Properties predicted by machine learning for materials that may not exist.

| Crystal | Space group | Theory | Result |
|---|---|---|---|
| Hf3RhSn2Zr3 | P-62m, no. 189 | ML-DFT (r2SCAN) | Drude plasma energy ħΩ_p 3.7 eV |
| amorphous Mg19.7Si14.4Al7O58.9 | - | an ML model of a learned potential | dens. 2.7 g/cc |